Predictions of a model fitted to DFT (not first-principles results)

Calculations on amorphous Si74Ta26 oxide with ML-r2SCAN with HSE06's shift (remark: a learned potential made the glass; this method failed a lab check) yield a predicted Tauc gap of 5.42 eV.
Calculations on a (010) slab of ordered Sr0.5Ca2.5Mg [Immm, no. 71] with an ML model of the study of adsorption in HSE06+D4 (starting from r2SCAN+rVV10's structures) yield an adsorption energy of CO by HSE06+D4 of -1.74 eV.
With ML-r²SCAN, we obtain for Te as a dilute alloying solute in palladium (Pd) [Fm-3m, no. 225] a heat of solution from its element of -0.84 eV.
With ML-r2SCAN+U, we obtain for a (201) slab of Pt3Zn2O8 [C2/m, no. 12] (from the bulk band edges) an ionization energy of 6.59 eV.
Calculations on a (110) slab of Be2Cu5B5Te12 [I-4, no. 82] (from the bulk band edges) with ML-HSE yield an ionization energy of 5.08 eV.
Calculations on interstitial O in Y2SiO5 [Pnma] with ML-r2SCAN with HSE06 band edges (remark: further charges may be stable) yield a transition level above valence band (+1/0) of 1.03 eV.
Calculations on a-Al0.34Ti0.34Si0.32O1.83 with ML-r²SCAN (remark: a learned potential made the glass) yield a formation energy of -3.02 eV/atom.
Calculations on VInMg2N4 [I-42m, no. 121] with ML-r2SCAN+rVV10 yield a shear modulus of 66 GPa.
With an ML model of a dielectric-dependent hybrid + SOC, we obtain for the LaAlO3/CaGeO3 interface (substrate: SrTiO3(001)) (remark: this method failed a lab check) an electron barrier from the first layer into the second of -1.79 eV.
Calculations on C15 ZrW2(100)/SrTe3(001) (P-421m), lattice match 3 with ML-r2SCAN+rVV10 with HSE06 band edges (remark: this method failed a lab check) yield an electron barrier of 0.40 eV.
With ML-r2SCAN+rVV10, we obtain for a-Sn0.65Mg0.21In0.14O1.72 (remark: a learned potential made the glass) a density of 6.13 g/cm³.
Calculations on Fd-3m ScNi2(110) on Fm-3m NaCl(100), fit 2 with ML-r2SCAN+rVV10 (remark: this method failed a lab check) yield a work of separation of 0.63 J/m².
Calculations on a neutral indium vacancy (V_In) in ordered In0.5Al0.5Sb [R3m, no. 160] (In-rich) with ML-r2SCAN+rVV10 yield a formation energy of 2.57 eV.
With ML-r²SCAN, we obtain for Al4Sn4SbPtAu2 [P4/mmm, no. 123] a bulk modulus of 85 GPa.
Calculations on Ba6Ta2SnO22 [P1] with ML-r²SCAN yield a predicted band gap of 3.14 eV.
With ML-r²SCAN, we obtain for a-Ta0.7Nb0.14Hf0.09Al0.07O2.39 (remark: a learned potential made the glass) a static dielectric constant of 17.9.
With ML-r2SCAN+rVV10, we obtain for Zr and Se on each other's sites in CuCrZrSe4 [P4122] (charge: 0) an energy to exchange two nearby atoms of 6.47 eV.
Calculations on amorphous silicon-nitrogen-hydrogen (66 at.% Si, 8 at.% N and 26 at.% H, 2.388 g/cc) with ML-r2SCAN+rVV10 (remark: a learned potential made the glass) yield a formation energy of 0.10 eV/atom.
Calculations on Tc in Co at 850 K with ML-r²SCAN yield a free energy of segregation to grain boundaries of -0.24 eV.
Calculations on ZrPt3 on diamond(110) with ML-r²SCAN yield an interface energy of 4.59 J/m².
With ML-r²SCAN, we obtain for a (112) slab of AuUSb2 [P4/nmm, no. 129] a surface energy of 0.80 J/m².
With ML-r²SCAN, we obtain for Pt5MoNi5MnTi12 [Pm, no. 6] a formation energy of -0.59 eV per atom.
With ML-r2SCAN with HSE06's shift, we obtain for a-Se-Ag (30 at.% Ag, balance Se) (remark: a learned potential made the glass; this method failed a lab check) a predicted Tauc gap of 0.72 eV.
Calculations on Mn4MoSb4 [I4/m, no. 87] with ML-r²SCAN yield a formation energy of -0.09 eV per atom.
Calculations on a-S0.45Se0.37As0.11Sb0.07 with ML-r2SCAN+D3 (remark: a learned potential made the glass) yield a formation energy of 0.03 eV/atom.
With ML-r²SCAN, we obtain for a (311) slab of CoFeNbGe [F-43m, no. 216] a work function of 4.01 eV.
With ML-r2SCAN+rVV10, we obtain for Mo(110) bonded to C54-structured TiSi2(010) (remark: this method failed a lab check) a work of separation of 4.31 J/m².
With ML-r²SCAN, we obtain for Mn as a dilute alloying solute in lanthanum metal (La) [P63/mmc, no. 194] a heat of solution from its element of 0.63 eV.
With ML-RPBE, we obtain for a (111) slab of AlIrP [F-43m, no. 216] an adsorption energy of OH by RPBE of -0.74 eV.
Calculations on P-6m2 MoC(10-11) on R-3c Ga2O3(0001) with ML-r2SCAN+rVV10 with HSE06 band edges (remark: this method failed a lab check) yield an electron barrier of 0.89 eV.
With ML-r2SCAN with HSE06 band edges, we obtain for ZnS(110) contacted by Ni2B (remark: this method failed a lab check) an electron barrier of 1.39 eV.
With ML-r2SCAN+rVV10, we obtain for HfSc2Ca3As6 [C2/m, no. 12] a plasma frequency of 3.17 eV.